Estimates, from a fitted model

# ML-estimated formation enthalpy [eV/atom]; ML-estimated thermal conductivity κ [W/(m K)]
Li<sub>3</sub>FeO<sub>3</sub> = -2.02 5.1
CeOBr = -3.29 2.46
NaCoH2CO5 = -1.44 2.37
Si<sub>3</sub>Bi<sub>2</sub>O<sub>9</sub> = -2.48 2.41
YbBiF<sub>6</sub> = -3.35 1.38
K<sub>2</sub>TeH<sub>6</sub> = -0.28 1.99
Ca5Rh = -0.21 30.1
HfSb = -0.73 13.2